Surrogate-model predictions

[surrogate r2SCAN+rVV10] film of ScB2(0001) [P6/mmm] on Hf2Si(101) [I4/mcm]: separation work = 4.7 J/m^2
[surrogate r2SCAN+rVV10] Au(001) on Al2O3(0001) (corundum structure) (remark: this method failed a lab check: a work of adhesion's change between two substrates): ideal work of separation (W_sep) = 1 J/m^2
[surrogate r2SCAN+rVV10] CoSi(001)/Zr(0001) interface (remark: this method has passed no lab check, and failed one on pairs that react): ideal work of separation (W_sep) = 4.3 J/m^2
[surrogate r2SCAN+rVV10] film of MoP(10-10) [P-6m2] on W2C(010) [Pbcn]: separation work = 4.1 J/m^2
[surrogate r2SCAN+rVV10] film of ThOSe(001) [P4/nmm] on NaHoS2(10-14) [R-3m]: separation work = 0.6 J/m^2
[surrogate r2SCAN+rVV10] film of PaAs2(001) [P4/nmm] on PtGe(001) [Pnma]: separation work = 1.5 J/m^2
[surrogate r2SCAN+rVV10] film of WC(10-10) [P-6m2] on WSi2(101) [I4/mmm]: separation work = 3.9 J/m^2
[surrogate r2SCAN+rVV10] film of TiSi(001) [Pnma] on Bi2GeTe4(0001) [R-3m] (remark: this method failed a lab check: work of separation): separation work = 0.8 J/m^2
[surrogate r2SCAN+rVV10] film of CuSe2(010) [Pnnm] on HfO2(210) [Pca21] (remark: this method failed a lab check: work of separation): separation work = 0.7 J/m^2
[surrogate r2SCAN+rVV10] NbO(110)/Be(0001) interface (remark: this method has passed no lab check, and failed one on pairs that react): ideal work of separation (W_sep) = 2.9 J/m^2
[surrogate r2SCAN+rVV10] Ni(111) on SrHfO3(001) (orthorhombic perovskite structure) (remark: this method failed a lab check: a work of adhesion's change between two substrates): ideal work of separation (W_sep) = 1.5 J/m^2
[surrogate r2SCAN+rVV10] film of Sc5Ge3(10-10) [P63/mcm] on Zr3GeO8(103) [I-42m] (remark: this method failed a lab check: work of separation): separation work = 3.4 J/m^2